| Compound | Space group | Case | Theory | Surface energy [J/m²] |
|---|---|---|---|---|
| Ca2Nb2O7(110) slab | Pna2_1 | - | ML-DFT (r2SCAN) | 1.08 |
| CsCu4P2(100) slab | P-42_1m | - | ML-DFT (r2SCAN) | 0.51 |
| C20H14S2(100) slab | P-1 | - | ML-r2SCAN+rVV10 | 0.10 |
| YPO4(112) slab | I-4 | - | ML-DFT (r2SCAN) | 0.74 |
| K2WSe4 | Pnma | (111) surface | ML-r2SCAN+rVV10 | 0.26 |
| NbBi(114) slab | I4_1md | - | ML-DFT-PBEsol | 1.17 |
| TiSnO3 | P21/m | (100) surface | ML-r2SCAN+rVV10 | 0.38 |
| AuCrF6(10-1) slab | P-1 | - | ML-DFT (r2SCAN) | 0.47 |
| Ti8Nb2Ir(001) slab | C2/m | - | ML-DFT (r2SCAN) | 2.09 |
| YTiIr2Ga(001) slab | I-4m2 | - | ML-DFT (r2SCAN) | 1.65 |
| PdPt3Zr4(210) slab | P2_1/m | - | ML-DFT (r2SCAN) | 1.71 |
| Ba2Sb2S5(001) slab | P2_1/c | - | ML-DFT (r2SCAN) | 0.33 |
| CdPdO3(0001) slab | P-31c | - | ML-r2SCAN+rVV10 | 1.08 |
| NbVAs2O4F12 | P-1 | (001) surface | ML-r2SCAN+rVV10 | 0.15 |
| BaAu2Bi2 | I4/mmm | (114) surface | ML-r2SCAN+rVV10 | 0.59 |
| LiPb3SiS4I3 | P63 | (0001) surface | ML-DFT (r2SCAN) | 0.15 |